IrK2H4 (P42/mnm) was studied in ML-r2SCAN shifted to the HSE06 gap, where its threshold energy for direct absorption of 1 per micrometer equals 2.76 eV. Within ML-r2SCAN+rVV10 shifted to the HSE06 gap, Ru2K4OF10 (I4/mmm) is found to have a threshold energy for direct absorption of 1 per micrometer of 2.22 eV. Within ML-r2SCAN shifted to the HSE06 gap with spin–orbit coupling, BiCa2Sr2AsSe (I4mm) is found to have a threshold energy for direct absorption of 1 per micrometer of 1.03 eV. ordered Sr0.5Ca0.5Se (P63/mmc) was studied in ML-r2SCAN+rVV10 shifted to the HSE06 gap, where its threshold energy for direct absorption of 1 per micrometer equals 3.66 eV. Within ML-r2SCAN+rVV10 shifted to the HSE06 gap, WZr3N6 (Iba2) is found to have a threshold energy for direct absorption of 1 per micrometer of 2.66 eV. ordered K0.5Rb0.5Tl2F7 (P42/m) was studied in ML-r2SCAN shifted to the HSE06 gap, where its threshold energy for direct absorption of 1 per micrometer equals 4.54 eV. Within ML-r2SCAN shifted to the HSE06 gap, Ta6Sr4O19 (I23) is found to have a threshold energy for direct absorption of 1 per micrometer of 4.60 eV. BiMgVO5 (P21/c) was studied in ML-r2SCAN+U shifted to the HSE06 gap, where its threshold energy for direct absorption of 1 per micrometer equals 4.60 eV. VSn2Cl6 (P21/c) was studied in ML-r2SCAN+U+rVV10 shifted to the HSE06 gap, where its threshold energy for direct absorption of 1 per micrometer equals 3.19 eV. Within ML-r2SCAN+U shifted to the HSE06 gap, HfNiBa2O6 (Fm-3m) is found to have a threshold energy for direct absorption of 1 per micrometer of 2.19 eV. Within ML-r2SCAN shifted to the HSE06 gap, Th2ScP2ON (R3m) is found to have a threshold energy for direct absorption of 1 per micrometer of 1.64 eV. CuRbSe4 (P212121) was studied in ML-r2SCAN+rVV10 shifted to the HSE06 gap, where its threshold energy for direct absorption of 1 per micrometer equals 1.93 eV. Within ML-r2SCAN shifted to the HSE06 gap, MgCaSb2O7 (P4bm) is found to have a threshold energy for direct absorption of 1 per micrometer of 3.79 eV. C4H16Cl4MnAs2O2 (C2/c) was studied in ML-r2SCAN+rVV10 shifted to the HSE06 gap, where its threshold energy for direct absorption of 1 per micrometer equals 4.51 eV. Sn2HfO4 (Pbam) was studied in ML-r2SCAN+rVV10 shifted to the HSE06 gap, where its threshold energy for direct absorption of 1 per micrometer equals 2.81 eV. Cs2PaPu2S6 (C2/m) was studied in ML-r2SCAN+rVV10 shifted to the HSE06 gap, where its threshold energy for direct absorption of 1 per micrometer equals 1.79 eV. Within ML-r2SCAN shifted to the HSE06 gap, HgAg2TeSeS3 (P1) is found to have a threshold energy for direct absorption of 1 per micrometer of 1.83 eV. digallium trisulfide (Ga2S3) (I41md) was studied in ML-r2SCAN+rVV10 shifted to the HSE06 gap, where its threshold energy for direct absorption of 1 per micrometer equals 3.78 eV. Within ML-r2SCAN+U shifted to the HSE06 gap, NaRu2O13P3 (P-1) is found to have a threshold energy for direct absorption of 1 per micrometer of 1.83 eV. HfCd2SnO6 (R3) was studied in ML-r2SCAN shifted to the HSE06 gap, where its threshold energy for direct absorption of 1 per micrometer equals 4.15 eV. Within ML-r2SCAN shifted to the HSE06 gap, ZrB9N (R-3m) is found to have a threshold energy for direct absorption of 1 per micrometer of 1.68 eV. Within ML-r2SCAN+rVV10 shifted to the HSE06 gap, C16H15IPd2 (P-1) is found to have a threshold energy for direct absorption of 1 per micrometer of 3.17 eV. Within ML-r2SCAN shifted to the HSE06 gap, Ca2NBr (R-3m) is found to have a threshold energy for direct absorption of 1 per micrometer of 3.51 eV. Within ML-r2SCAN+rVV10 shifted to the HSE06 gap, sulfur diiodide (SI2) (P2) is found to have a threshold energy for direct absorption of 1 per micrometer of 2.32 eV. SnCs2Te6O18 (I4/mmm) was studied in ML-r2SCAN shifted to the HSE06 gap, where its threshold energy for direct absorption of 1 per micrometer equals 3.41 eV. C13H9FN4O4 (P-1) was studied in ML-r2SCAN+rVV10 shifted to the HSE06 gap, where its threshold energy for direct absorption of 1 per micrometer equals 3.17 eV. Within ML-r2SCAN shifted to the HSE06 gap, SrB2C2 (I4/mcm) is found to have a threshold energy for direct absorption of 1 per micrometer of 1.44 eV. Within ML-r2SCAN+rVV10 shifted to the HSE06 gap, ordered Cs0.5K0.5RbMoSe2S2 (P21) is found to have a threshold energy for direct absorption of 1 per micrometer of 2.05 eV. Within ML-r2SCAN+rVV10 shifted to the HSE06 gap, WOF4 (C2/c) is found to have a threshold energy for direct absorption of 1 per micrometer of 6.16 eV. K2HgS2O8 (R-3m) was studied in ML-r2SCAN+rVV10 shifted to the HSE06 gap, where its threshold energy for direct absorption of 1 per micrometer equals 4.43 eV. Rb4Ga3Si3O12Cl (P-43n) was studied in ML-r2SCAN shifted to the HSE06 gap, where its threshold energy for direct absorption of 1 per micrometer equals 6.30 eV. Within ML-r2SCAN shifted to the HSE06 gap, K3Y2PuO6 (C2/m) is found to have a threshold energy for direct absorption of 1 per micrometer of 2.75 eV.